These calculated values have been blurred a little, so none is exact.

Entry for Ta solute in Ti at 850 K: approximate r²SCAN minimum segregation energy = about -0.36 eV.
Entry for a-ZrO2 covered by crystalline NbAlC2 (remark: a learned potential made the glass): approximate r²SCAN work of separation W_sep without relaxation = 3.15 J/m^2.
Note that the approximate r²SCAN energy for P-site substitution in the In0.5Ga0.5P interior with respect to the main interfacial site for O substituting for As or P at the In0.5Ga0.5P/GaAs(001) interface (1.56 x 10^14 cm^-2) is about 0.03 eV.
Applied to Hf solute in Ta at 800 K, approximate r²SCAN gives the minimum segregation energy as about -0.76 eV.
Question: For Sb substituting for As or P at the In0.5Ga0.5As/InP(001) interface (0.72 x 10^14 cm^-2), what is the shift in band alignment of In0.5Ga0.5As with respect to InP in approximate r²SCAN? Answer: 0.00 eV.
For the p-type Schottky barrier for Si(111) contacted by ZrSi, with segregated Te (remark: this method failed its lab check), the approximate r2SCAN with HSE06 band edges value is about 0.88 eV.
Entry for the LaOBr/CdI2 vdW heterojunction (remark: this method failed a lab check: barrier for holes): approximate r2SCAN+rVV10 with HSE06 band edges valence band discontinuity ΔEv (positive if higher in CdI2) = about 1.45 eV.
For the interface of β-AlInxGa1−xO3 (x = 0.25) with β-Al0.25In0.25Ga1.5O3 on β-Ga2O3(001) (remark: this method failed a lab check: barrier for holes), the valence band discontinuity ΔEv (positive if higher in β-AlIn0.25Ga0.75O3) at the approximate dielectric-dependent hybrid + spin-orbit coupling level of theory is about -0.08 eV.
Based on approximate r2SCAN+rVV10 with HSE06 band edges, the conduction band discontinuity ΔEc (positive if higher in InGaO3) for hexagonal InGaO3(0001) on top of trigonal Ho2O2Se(0001) (remark: 4f levels left out) is estimated at about -2.18 eV.
